Formula & Symmetry & System & Functional & Remark & Result \\
\hline
rock-salt MgO(100)/cubic PtP$_2$(110) interface & - & - & ML-r2SCAN+rVV10 & this method failed a lab check & work per unit area to separate the interface into two free surfaces 0.52 J/m² \\
Ta$_2$RhCu & P4mm, tetragonal & (112) slab & ML-r2SCAN meta-GGA & - & E$_{vac}$ − E$_F$ 4.21 eV \\
a-Si$_{0.81}$Ta$_{0.19}$O$_{2.1}$ & - & - & ML-r2SCAN meta-GGA & a learned potential made the glass & energy of formation -2.92 eV/atom \\
CsNdGaTe$_2$S$_2$ & P2$_1$/m, monoclinic & $\mathrm{Te_{Ga}}$ & ML-HSE06 hybrid DFT & further charges may be stable; 4f levels left out & (1+/0) level relative to the valence band maximum 0.50 eV \\
TiIr$_3$/3C-SiC(110) Schottky junction & - & - & ML-r2SCAN meta-GGA & - & interfacial energy per unit area (γ$_{int}$) 1.97 J/m² \\
zinc silicate (Zn$_2$SiO$_4$) & Pnma, orthorhombic & $\mathrm{Cl_{O}}$ & ML-r2SCAN with HSE06 band edges & further charges may be stable & (1+/0) level relative to the valence band maximum 4.56 eV \\
ZrNb$_{10}$Al$_6$SiC$_2$ & Imm2, orthorhombic & - & ML-DFT (PBEsol) & - & K$_0$ 175 GPa \\
AlGaMo$_2$Se$_7$ & P-42m, tetragonal & (100) slab & ML-r2SCAN+rVV10 & - & IP 5.31 eV \\
GaSb$_{0.5625}$As$_{0.4375}$/ZnTe heterostructure (substrate: MgS$_{0.3125}$Se$_{0.6875}$(001)) & - & - & ML-HSE06 + SOC & this method failed a lab check & conduction band offset ΔE$_c$ (positive if lower in the first layer) 0.74 eV \\
BaSrZn$_2$O$_2$Se$_2$ & P3m1, trigonal & $\mathrm{Li_{Sr}}$ & ML-HSE06 hybrid DFT & further charges may be stable & (1+/0) level relative to the valence band maximum 0.07 eV \\
amorphous Sn75Ni25 oxide & - & - & ML-r2SCAN+rVV10 & a learned potential made the glass & elastic modulus 126 GPa \\
Ba3Pd7Zn8 & P-62m & (30-32) surface & ML-r2SCAN meta-GGA & - & E$_{vac}$ − E$_F$ 3.18 eV \\